All results below come from a machine-learned surrogate that estimates what the named method would give; none is a calculation or measurement. Some random noise has been added.

Here the pair binding energy for neutral defects (energy released on pairing) for H on Se's site next to interstitial H in zinc-blende ZnSe (F-43m) is given by ML-predicted HSE06 as 3.10 eV.
We report the ML-predicted HSE06 binding energy (energy cost of separating the pair) for neutral defects for the complex formed by phosphorus at the boron position and sodium in an interstitial position in cubic boron monoarsenide as about 0.9 eV.
Next is an interface between Hf (hcp) and Ge (001) containing vanadium at an interstitial site (remark: an idealized interface), where ML-predicted r²SCAN puts the dopant segregation energy at -3.33 eV.
Within the ML-predicted HSE06 approximation, the pair binding energy (neutral pair from neutral constituents, > 0 is attractive) for C_{i}-C_{i} in c-BN takes the value 3.90 eV.
We consider a vacancy with one N and two B on neighbouring lattice sites in diamond-cubic Ge (Fd-3m) (remark: all defects neutral), for which the ML-predicted HSE06 total cluster binding energy is about 1.82 eV.
Next is the complex formed when interstitial palladium joins a dopant-vacancy complex of composition Te4V in diamond-cubic Ge (Fd-3m), where ML-predicted HSE06 puts the trap binding energy (last interstitial only, all species neutral, positive if trapped) at 1.2 eV.
For Ag on Ti's site next to interstitial F in rutile TiO2 (P42/mnm), we find the ML-predicted HSE06 binding energy (positive if they attract) (between neutral defects) to be 1.18 eV.
